A fitted model's guesses for possibly hypothetical materials (not simulated directly):

According to an ML model of a dielectric-dependent hybrid + SOC, the PbTi0.5Sn0.5O3–LaSc0.75Al0.25O3 heterointerface, (001) orientation, at the in-plane lattice constant of KNbO3 (remark: this method failed a lab check) has an electron barrier from the first layer into the second of 2.3 eV.